ML-r2SCAN gives crystalline HfAlN2 on amorphous HfSiO4 (remark: a learned potential made the glass; this method failed a lab check) an effective work function of 3.83 eV. ML-r2SCAN+D3 gives amorphous As15Si68Te17 (remark: a learned potential made the glass) a per-atom formation energy of -0.13 eV/atom. ML-r2SCAN predicts that C11H14N4O2(10-2) surface (space group P1, no. 1) has a surface formation energy of 0.09 J/m2. ML-r2SCAN gives BaNi5P6Pd5 (space group P-42m, no. 111) an enthalpy of formation of -0.56 eV/atom. ML-HSE06 gives ScTe2(20-1) surface (space group C2/m, no. 12) (from the bulk band edges) a VBM depth below vacuum of 5.21 eV. ML-r2SCAN gives Be3Au3Sr(121) surface (space group Pmmn, no. 59) a surface formation energy of 1.05 J/m2. ML-r2SCAN+rVV10 predicts that Pm-3m PrCd(100) on Immm Na2PtO2(011) (remark: this method failed a lab check) has a work of separation per unit area of 1.39 J/m2. ML-HSE06 gives AlPdLaSi2 (space group I-4m2, no. 119) an estimated band gap of 0.00 eV. ML-r2SCAN+rVV10 gives amorphous C65Si15N20 at 3.019 g/cm³ (remark: a learned potential made the glass) an energy of formation ΔE_f of 0.14 eV/atom. ML-r2SCAN+rVV10 with HSE06 band edges gives In(101) on LiTaO3(10−10) (lithium niobate structure) a barrier height Φ_Bn of 1.00 eV. ML-r2SCAN+rVV10 with HSE06 band edges predicts that P6/mmm LaZn5(0001) on R-3m Sb2Te2Se(0001) (remark: this method failed a lab check) has a barrier height Φ_Bn of -0.27 eV. ML-r2SCAN predicts that Au5Pd2Ba5(20-1) surface (space group C2/m, no. 12) has a surface formation energy of 0.47 J/m2. ML-r2SCAN gives CoSr5O6 (space group P31c, no. 159) a shear elastic modulus of 47.5 GPa. ML-r2SCAN+rVV10 gives a-BCN:H (19 at.% B, 10 at.% C, 32 at.% N and 39 at.% H, 2.038 g/cm3) (remark: a learned potential made the glass) an energy of formation ΔE_f of -0.56 eV/atom. ML-HSE06 + spin-orbit coupling gives In0.125Al0.375Ga0.5N/AlxGa1−xN (x = 0.9375) on a (0001) GaN substrate (remark: this method failed a lab check) a VBO (In0.125Al0.375Ga0.5N relative to Al0.9375Ga0.0625N) of 0.39 eV. ML-r2SCAN gives Ca3SbAs (space group Pm-3m) an enthalpy of formation of -1.22 eV/atom. ML-r2SCAN+rVV10 with HSE06 band edges predicts that interstitial Rb in Rb2Se3 (space group Cmc21) (in the growth that favours it most) (remark: further charges may be stable) has a defect formation enthalpy with the Fermi energy at midgap of 1.22 eV. ML-r2SCAN gives SnLaCo2(221) surface (space group Fm-3m, no. 225) a work function of 2.93 eV. ML-r2SCAN with HSE06 band edges predicts that the point defect Si_Al in VAlO4 (space group Cmcm, no. 63) (under the most favorable growth conditions for the defect) (remark: further charges may be stable) has a defect formation enthalpy with the Fermi energy at midgap of 0.68 eV. ML-r2SCAN+rVV10 with HSE06 band edges predicts that a film of hexagonal CdSe (11-20) on CuGaSe2 (110) has a VBO (CdSe relative to CuGaSe2) of -0.71 eV. ML-HSE06 + spin-orbit coupling predicts that InxGa1−xAs (x = 0.375)/ZnS on a (110) GaAs substrate (remark: this method failed a lab check) has a VBO (In0.375Ga0.625As relative to ZnS) of 1.58 eV. ML-r2SCAN+rVV10 predicts that a neutral S vacancy in ZnRh2SiS6 (space group P21/c) (S-rich) has a formation enthalpy of 2.50 eV. ML-r2SCAN+U gives MgV2O10P2 (space group P21/c, no. 14) (remark: without LO-TO splitting) a highest-frequency Γ mode without LO–TO splitting of 1189 1/cm. ML-r2SCAN gives Y3Pd7Ge4 (space group C2/m) an estimated band gap of 0.00 eV.